ML-r2SCAN+rVV10 gives Al (111)/Si2N2O (110) (sinoite type) a spacing of 2.1 Å.